These calculated values have been blurred a little, so none is exact

ferroelectric orthorhombic hafnium oxide, vacancy-Sr pair (V$_\text{O}$–Sr$_\text{Hf}$) by approximate HSE06 -> ε(0/-) − E$_v$ 4.61 eV